Within ML-DFT-r2SCAN, Na7CaTa2AsO12 (space group P21) is found to have an estimated VBM–CBM gap of 3.7 eV.
Li in Rh at 400 K was studied in ML-DFT-r2SCAN, where its grain boundary segregation free energy equals -0.3 eV.
BiScO3/KNbO3, strained to BiAl0.5Lu0.5O3 (001) was studied in an ML model of a dielectric-dependent hybrid + spin-orbit coupling (remark: this method failed a lab check), where its E_c(KNbO3) - E_c(BiScO3) equals -1.4 eV.
Within ML-r2SCAN+rVV10, 1L-MoSe2 on a Zn(0001) electrode is found to have an ideal work of separation (unrelaxed) of 0.5 J/m^2.
Within ML-r2SCAN+U, MnIn2NiAt2O12 (space group P-1) is found to have a bulk modulus of 140 GPa.
Within ML-DFT-HSE06, the Se(Zn) defect in BeZn3Se4 (space group I-42m) (remark: further charges may be stable) is found to have a (+1/0) charge transition level above the VBM of 0.6 eV.
Within ML-DFT-PBEsol, the (111) surface plane of Zr2ReZn (space group Fm-3m) is found to have a WF of 3.7 eV.
Within ML-HSE06 + spin-orbit coupling, InGaAs (37.5% In)/In0.3125Al0.1875Ga0.5As0.5625P0.4375, strained to GaAs (110) (remark: this method failed a lab check) is found to have an E_c(In0.3125Al0.1875Ga0.5As0.5625P0.4375) - E_c(In0.375Ga0.625As) of 0.4 eV.
Within ML-r2SCAN with HSE06 band edges, Mo on F's site in BaZn(CO3)F2 (space group P63/m) (remark: further charges may be stable) is found to have a (+1/0) charge transition level above the VBM of 3.2 eV.
CaPtAl6 (space group P4/mmm) was studied in ML-DFT-r2SCAN, where its bulk modulus equals 86 GPa.
LaY3ZnGe2PtRh2 (space group R3m) was studied in ML-DFT-r2SCAN, where its heat of formation equals -0.9 eV/atom.
amorphous Mo91Nd9 oxide was studied in ML-r2SCAN+rVV10 (remark: a learned potential made the glass), where its gravimetric density equals 4.8 g/cm^3.
a-Zn0.46Sn0.44Ga0.1O1.49 was studied in ML-r2SCAN+rVV10 (remark: a learned potential made the glass), where its ΔE_form equals -1.7 eV/atom.
The (10-2) surface plane of BaCdVO(PO4)2 (space group P21/c) was studied in ML-r2SCAN+U, where its E_surf equals 0.7 J/m^2.
Within ML-r2SCAN+rVV10 with HSE06 band edges, 1L-PdS2 on a TiN(110) electrode (remark: this method failed a lab check) is found to have a Schottky barrier Φ_n of 0.9 eV.
The (101) surface plane of Ni3Cr2O9 (space group P21/m) was studied in ML-DFT-r2SCAN, where its VBM depth below vacuum equals 6.8 eV.
amorphous Al76Lu24 oxide was studied in ML-r2SCAN with HSE06's shift (remark: a learned potential made the glass; this method failed a lab check), where its estimated Tauc gap equals 5.6 eV.
monolayer InSe on Os(0001) was studied in ML-r2SCAN+rVV10 with HSE06 band edges (remark: this method failed a lab check), where its Schottky barrier Φ_n equals 0.7 eV.
Within ML-r2SCAN with HSE06 band edges, interstitial O in Bi3NbO7 (space group P-1) (in the growth that favours it most) (remark: further charges may be stable) is found to have a defect formation energy at mid-gap of 0.6 eV.
W on Ta's site in CaBi2Ta2O9 (space group Cmc21) was studied in ML-DFT-HSE06 (remark: further charges may be stable), where its (+1/0) charge transition level above the VBM equals 3.2 eV.
Within ML-r2SCAN+rVV10, Hf9Zr3H12N3O16 (space group P-4n2) is found to have a bulk modulus of 168 GPa.
the GaAs(110) (F-43m)/Lu2SiO5(20-1) (C2/c) interface was studied in ML-r2SCAN+rVV10 (remark: this method failed a lab check), where its W_sep equals 0.7 J/m^2.
Ca2PbSnTe4 (space group R-3m) (temperature: 300) was studied in ML-r2SCAN+rVV10, where its direction-averaged phonon thermal conductivity of the isotopically pure crystal at 300 K from the Boltzmann transport equation with r2SCAN equals 1.6 W/m-K.
N on S's site in HoCuS2 (space group Pnma) (in the growth that favours it most) was studied in ML-r2SCAN with HSE06 band edges (remark: further charges may be stable), where its defect formation energy at mid-gap equals 1.8 eV.
PtSn8 (space group Cmce) was studied in ML-DFT-r2SCAN, where its bulk modulus equals 59 GPa.
Co2Cr3O12 (space group Pmmn) was studied in ML-r2SCAN+rVV10, where its bulk modulus equals 45 GPa.
scandium in aluminum at 500 K was studied in ML-DFT-r2SCAN, where its grain boundary segregation free energy equals -0.4 eV.
Within ML-DFT-HSE06, I on S's site in Al4(P2S6)3 (space group C2) (remark: further charges may be stable) is found to have a (0/-1) charge transition level above the VBM of 2.1 eV.
Within ML-r2SCAN+rVV10 with HSE06 band edges, AlF3(0001) (R-3c)/MoSe2(0001) (P63/mmc), lattice match 2 is found to have an E_v(AlF3) - E_v(MoSe2) of -7.2 eV.
the CaGe–diamond(100) interface was studied in ML-r2SCAN with HSE06 band edges (remark: this method failed a lab check), where its Schottky barrier Φ_n equals 4.2 eV.
Within ML-DFT-r2SCAN, the RuB2–CdTe(110) interface is found to have an interfacial energy γ of 1.5 J/m^2.
Lu(OH)2Br (space group P21/m) was studied in ML-r2SCAN+rVV10 and HSE06, where its static ε_r equals 9.